Machine-learning estimates, not calculations

| crystal | theory | remark | result |
|---|---|---|---|
| film of YGa2(11-20) on TiAlN2(001) [rock salt (100)] | ML-estimated r²SCAN+rVV10 | - | work of separation (WoS) 1.8 J/m2 |
| Pt3Sn(111) on B-ended MoB2(0001) (rhombohedral MoB2 structure) | ML-estimated r²SCAN+rVV10 | this method has passed no lab check, and failed one on pairs that react | interfacial cleavage energy 2.65 J/m2 |
| P63/mmc MoTe2(0001) on P-3m1 BaMg2Bi2(0001) | ML-estimated r²SCAN+rVV10 | - | work of separation (WoS) 0.36 J/m2 |
| film of Nb2Se(001) on t-HfO2(001) | ML-estimated r²SCAN+rVV10 | this method failed a lab check: work of separation | work of separation (WoS) 1.14 J/m2 |
| film of Cr3C2(001) on Ir(100) | ML-estimated r²SCAN+rVV10 | - | work of separation (WoS) 6.65 J/m2 |
| film of CuTe(001) on SnO2(110) | ML-estimated r²SCAN+rVV10 | this method failed a lab check: work of separation | work of separation (WoS) 0.38 J/m2 |
| film of LaPd3(110) on LuNiSb(110) | ML-estimated r²SCAN+rVV10 | this method failed a lab check: work of separation | work of separation (WoS) 2.98 J/m2 |
| film of Ti(0001) on FeNi3(110) | ML-estimated r²SCAN+rVV10 | - | work of separation (WoS) 5.42 J/m2 |
| film of ScNi2(100) on Ca2Ta2O7(100) | ML-estimated r²SCAN+rVV10 | this method failed a lab check: work of separation | work of separation (WoS) 1.25 J/m2 |
| P63/mmc BN(0001) on R-3m La2GeI2(0001) | ML-estimated r²SCAN+rVV10 | - | work of separation (WoS) 0.23 J/m2 |
| film of PdCoO2(01-12) on BaBiO3(111) | ML-estimated r²SCAN+rVV10 | this method failed a lab check: work of separation | work of separation (WoS) 1.41 J/m2 |
| film of Hf2Ge(112) on V2AlC(0001) | ML-estimated r²SCAN+rVV10 | - | work of separation (WoS) 4.12 J/m2 |
| film of Ti5Al2C3(0001) on Zr3O(11-23) | ML-estimated r²SCAN+rVV10 | - | work of separation (WoS) 3.45 J/m2 |
| Pm-3m LaZn(110) on Fd-3m LuRh2(110) | ML-estimated r²SCAN+rVV10 | - | work of separation (WoS) 3.27 J/m2 |
| film of ThN(100) on CuSe2(010) | ML-estimated r²SCAN+rVV10 | - | work of separation (WoS) 2.46 J/m2 |
| PdSi(111) (MnP structure)–Rh(111) interface | ML-estimated r²SCAN+rVV10 | this method has passed no lab check, and failed one on pairs that react | interfacial cleavage energy 3.97 J/m2 |
| film of CaTi2O4(021) on Ti2GaC(0001) | ML-estimated r²SCAN+rVV10 | - | work of separation (WoS) 3.47 J/m2 |
| film of PbS(100) on ZrCoBi(100) | ML-estimated r²SCAN+rVV10 | - | work of separation (WoS) 1.77 J/m2 |
| SrSnO3(001) (orthorhombic perovskite structure)–Rh(001) interface | ML-estimated r²SCAN+rVV10 | this method failed a lab check: a work of adhesion's change between two substrates | interfacial cleavage energy 2.34 J/m2 |
| film of TmMg(100) on Yb(110) | ML-estimated r²SCAN+rVV10 | - | work of separation (WoS) 1.87 J/m2 |
| Ga2O3(11−20) (corundum structure)–Cr(110) interface | ML-estimated r²SCAN+rVV10 | this method failed a lab check: a work of adhesion's change between two substrates | interfacial cleavage energy 2.76 J/m2 |
| film of Sc2C(0001) on Cu2HgGeS4(103) | ML-estimated r²SCAN+rVV10 | this method failed a lab check: work of separation | work of separation (WoS) 3.21 J/m2 |
| W(110) on W2B(101) (CuAl2 structure) | ML-estimated r²SCAN+rVV10 | this method has passed no lab check, and failed one on pairs that react | interfacial cleavage energy 5.7 J/m2 |
| MoSi2(110) (molybdenum disilicide structure)–Ag(111) interface | ML-estimated r²SCAN+rVV10 | this method has passed no lab check, and failed one on pairs that react | interfacial cleavage energy 2.23 J/m2 |